A fitted model's guesses for possibly hypothetical materials

With ML-HSE06 + spin-orbit coupling, we obtain for the Ge/SiGe (Ge fraction 0.4375) heterojunction, (001) orientation, at the in-plane lattice constant of Si0.75Ge0.25 a predicted energy gap of the second layer of 0.9 eV. With ML-r2SCAN+U, we obtain for PbMnSe3 [Pm-3m] a D(E_F) of 0.39 per eV per atom. With ML-r2SCAN+U, we obtain for Mg4NiMn3O8 [R-3m] a hole effective mass along [001] of 4 m0. Calculations on C24H12Cl4O8S8 [#12] with ML-DFT-HSE06 yield a predicted band gap including spin-orbit coupling of 1.8 eV.